Output of a DFT surrogate (not simulated directly)

ML-DFT-r2SCAN run on CsF5Fe2 (Imma) finished: G = 26 GPa
ML-DFT-r2SCAN run on CoRb2RhSb2 (Cmmm) finished: G = 13 GPa
ML-r2SCAN+D4 run on HgTeY (F-43m) finished: G = 12 GPa
ML-r2SCAN+D4 run on YBr2 (P-3m1) finished: G = 11 GPa
ML-DFT-r2SCAN run on CaZn18Ag4Rh12 (C2/c) finished: G = 51 GPa
ML-DFT-r2SCAN run on Ga6Ge3In5N11Sr6 (C2) finished: G = 54 GPa
ML-DFT-r2SCAN run on In4Mg2Mo3Pt34Sc (Pm-3m) finished: G = 90 GPa
ML-DFT-r2SCAN run on GePdRh (Ima2) finished: G = 52 GPa
ML-DFT-PBEsol run on AcAuC4LaZn (P1) finished: G = 42 GPa
ML-DFT-r2SCAN run on KAuGa (Pnma) finished: G = 12 GPa
ML-DFT-r2SCAN run on Hf2Ag3AuS6 (C2/m) finished: G = 14 GPa
ML-r2SCAN+rVV10 run on BaZn8Bi42Pd7 (R-3) finished: G = 17 GPa
ML-r2SCAN+U run on Bi12O17 (C2) finished: G = 26 GPa
ML-r2SCAN+rVV10 run on GaO8Ti2V (Pmma) finished: G = 94 GPa
ML-DFT-r2SCAN run on Mg2Nb3P6Sc (C2/m) finished: G = 71 GPa
ML-DFT-PBEsol run on Bi7La7Rh8Ti2 (C2/m) finished: G = 33 GPa
ML-DFT-r2SCAN run on La3SnPb2F21 (Pm) finished: G = 22 GPa
ML-r2SCAN+rVV10 run on CsMoNbS3Se (Pmm2) finished: G = 28 GPa
ML-DFT-PBEsol run on B4MgN3Ti4 (F-43m) finished: G = 193 GPa
ML-DFT-r2SCAN run on Cd6Nb6O44Rb10Te3W3 (C2/m) finished: G = 54 GPa
ML-DFT-r2SCAN run on NiOsTe4 (P2_1/c) finished: G = 66 GPa
ML-r2SCAN+rVV10 run on Mg4Pt4Sb3Si (P-43m) finished: G = 40 GPa
ML-DFT-r2SCAN run on FeMg4Y (P2_1/m) finished: G = 23 GPa
ML-DFT-r2SCAN run on Ca3Ga2O12Sn2Zr (I4_1/acd) finished: G = 62 GPa
ML-DFT-r2SCAN run on InSn3Sr4 (Pmm2) finished: G = 24 GPa
ML-DFT-r2SCAN run on Ag4PY5 (P4/mmm) finished: G = 32 GPa
ML-DFT-r2SCAN run on YMg5Pd2 (Immm) finished: G = 22 GPa
ML-DFT-r2SCAN run on MnMo3 (P4/mmm) finished: G = 99 GPa
ML-DFT-r2SCAN run on Ag2BInTe4 (I-4) finished: G = 18 GPa
ML-DFT-r2SCAN run on Bi4FeIn2Sr2Zn (P4/mbm) finished: G = 15 GPa
ML-r2SCAN+rVV10 run on La2Se4Sn2Sr3 (R-3m) finished: G = 29 GPa
ML-DFT-r2SCAN run on Sr2Ni2Sn6P4Ru3 (P-4m2) finished: G = 46 GPa